Rb<sub>2</sub>Se<sub>2</sub> [P-62m, No. 189], Cl<sub>Se</sub>, in the growth that favours it most
functional: ML-r²SCAN+rVV10 with HSE06 band edges
remark: further charges may be stable
formation energy with Fermi level in mid gap: 0.5 eV

InSe (indium monoselenide) [P6<sub>3</sub>/mmc, No. 194], Nb<sub>In</sub>
functional: an ML model of the study of a defect (r²SCAN+rVV10, against HSE06's band edges)
remark: further charges may be stable
defect's formation energy in mid-gap, under the growth that favours it: 2.2 eV

LuBi3O6 [R-3], interstitial H
functional: an ML model of the study of a defect (r²SCAN, against HSE06's band edges)
remark: further charges may be stable
defect's formation energy in mid-gap, under the growth that favours it: 0.3 eV

Ba2SrWO6 [I4/m], O vacancy, in the growth that favours it most
functional: ML-r²SCAN with HSE06 band edges
remark: further charges may be stable
formation energy with Fermi level in mid gap: -1.6 eV

CuInS<sub>2</sub> (copper indium sulfide) [I-42d, No. 122], Se<sub>Cu</sub>, in the growth that favours it most
functional: ML-r²SCAN with HSE06 band edges
remark: further charges may be stable
formation energy with Fermi level in mid gap: 1.6 eV

ordered Mg<sub>0.8</sub>Cd<sub>0.2</sub>S [Cmc2<sub>1</sub>, No. 36], Gd<sub>Mg</sub>
functional: an ML model of the study of a defect (r²SCAN+rVV10, against HSE06's band edges, with one trapped carrier's self-interaction removed)
remark: further charges may be stable
defect's formation energy in mid-gap, under the growth that favours it: 0.3 eV

Ag<sub>2</sub>CdSnSe<sub>2</sub>S<sub>2</sub> [C2, No. 5], Sb<sub>Sn</sub>
functional: an ML model of the study of a defect (r²SCAN+rVV10, against HSE06's band edges)
remark: further charges may be stable
defect's formation energy in mid-gap, under the growth that favours it: 0.6 eV

BeSnP<sub>2</sub> [I-42d, No. 122], Li<sub>Be</sub>
functional: an ML model of the study of a defect (r²SCAN, against HSE06's band edges)
remark: further charges may be stable
defect's formation energy in mid-gap, under the growth that favours it: 0.9 eV

SrCaZnP<sub>2</sub> [Cmc2<sub>1</sub>, No. 36], Si<sub>Ca</sub>, in the growth that favours it most
functional: ML-r²SCAN with HSE06 band edges
remark: further charges may be stable
formation energy with Fermi level in mid gap: 1.7 eV

PdS (palladium(II) sulfide) [P4<sub>2</sub>/m, No. 84], C<sub>i</sub>
functional: an ML model of the study of a defect (r²SCAN, against HSE06's band edges)
remark: further charges may be stable
defect's formation energy in mid-gap, under the growth that favours it: 2.7 eV

SiC (silicon carbide) [F-43m, No. 216], Na<sub>i</sub>
functional: an ML model of the study of a defect (r²SCAN, against HSE06's band edges)
remark: further charges may be stable
defect's formation energy in mid-gap, under the growth that favours it: 6.0 eV

PbTiO<sub>3</sub> (lead titanium oxide) [P4mm, No. 99], Nb<sub>Ti</sub>, in the growth that favours it most
functional: ML-r²SCAN with HSE06 band edges
remark: further charges may be stable
formation energy with Fermi level in mid gap: 0.3 eV

Ba2ZnSb2 [Ibam], Li on Zn's site, in the growth that favours it most
functional: ML-r²SCAN+rVV10 with HSE06 band edges
remark: further charges may be stable
formation energy with Fermi level in mid gap: -0.1 eV

HfNiSn [F-43m], P on Sn's site, in the growth that favours it most
functional: ML-r²SCAN with HSE06 band edges
remark: further charges may be stable
formation energy with Fermi level in mid gap: 0.6 eV

BaLaAuSeS<sub>2</sub> [Cmcm, No. 63], Ag<sub>i</sub>, in the growth that favours it most
functional: ML-r²SCAN+rVV10 with HSE06 band edges
remark: further charges may be stable
formation energy with Fermi level in mid gap: 1.2 eV

BiCuS3 [Pnma], Cu vacancy, in the growth that favours it most
functional: ML-r²SCAN with HSE06 band edges
remark: further charges may be stable
formation energy with Fermi level in mid gap: 0.7 eV

SrGa<sub>2</sub>O<sub>4</sub> (strontium gallate) [P2<sub>1</sub>/c, No. 14], La<sub>Sr</sub>, in the growth that favours it most
functional: ML-r²SCAN with HSE06 band edges
remark: further charges may be stable
formation energy with Fermi level in mid gap: -1.0 eV

ThNI (thorium nitride iodide) [P4/nmm, No. 129], Tm<sub>Th</sub>, in the growth that favours it most
functional: ML-r²SCAN+rVV10 with HSE06 band edges
remark: further charges may be stable
formation energy with Fermi level in mid gap: 0.4 eV

MgSiP<sub>2</sub> (magnesium silicon phosphide) [I-42d, No. 122], Cu<sub>Si</sub>, in the growth that favours it most
functional: ML-r²SCAN with HSE06 band edges
remark: further charges may be stable
formation energy with Fermi level in mid gap: 2.5 eV

Ba2YSbO6 [Fm-3m], Mg on Ba's site, in the growth that favours it most
functional: ML-r²SCAN with HSE06 band edges
remark: further charges may be stable
formation energy with Fermi level in mid gap: 1.9 eV

Ba3Sc3As5 [R-3c], Ba vacancy, in the growth that favours it most
functional: ML-r²SCAN+rVV10 with HSE06 band edges
remark: further charges may be stable
formation energy with Fermi level in mid gap: 1.2 eV

CdAlSbTe [R3m, No. 160], F<sub>Te</sub>, in the growth that favours it most
functional: ML-r²SCAN+rVV10 with HSE06 band edges
remark: further charges may be stable
formation energy with Fermi level in mid gap: 1.9 eV

KCu2NbSe4 [Ama2], interstitial H, in the growth that favours it most
functional: ML-r²SCAN+rVV10 with HSE06 band edges
remark: further charges may be stable
formation energy with Fermi level in mid gap: 1.8 eV

Mg2InFeAg2Se6 [C222], Mg on Ag's site, in the growth that favours it most
functional: ML-r²SCAN with HSE06 band edges
remark: further charges may be stable
formation energy with Fermi level in mid gap: 0.2 eV